compound & symmetry & theory & plasma frequency ω_p [eV] \\
\hline
BaAgZn2 & R3m, #160 & ML-r2SCAN & 5.00 \\
Pd2CuF2 & C2/m, #12 & ML-r2SCAN & 2.80 \\
CaLa3Pd4 & Im-3m, #229 & ML-r2SCAN & 4.83 \\
CaLa2NiPt8 & R-3m, #166 & ML-r2SCAN & 2.98 \\
ZrZn11 & I41/amd, #141 & ML-r2SCAN & 3.82 \\
ScInSn & I41/amd & ML-r2SCAN & 4.38 \\
Ba2GaSbAs & P42/mnm, #136 & ML-r²SCAN+rVV10 & 2.63 \\
Ba2TmTeO6 & Fm-3m & ML-r2SCAN & 2.31 \\
Zr2MoC2 & Pmmn, #59 & ML-r2SCAN & 3.36 \\
VAl5Pd6 & Cmmm & ML-r2SCAN & 3.89 \\
CaNiBi & P-6m2, #187 & ML-r2SCAN & 4.09 \\
Y3Zn16Ni20Pt & P2 & ML-r2SCAN & 2.87 \\
Y2ZnGe6 & Amm2, #38 & ML-r2SCAN & 4.18 \\
Am2Mg2ZrIr3 & P-3m1 & ML-r2SCAN & 2.30 \\
BaCu2Pd & Pmmn, #59 & ML-r2SCAN & 3.93 \\
CoRu4Rh3 & P-6m2, #187 & ML-r2SCAN & 5.20 \\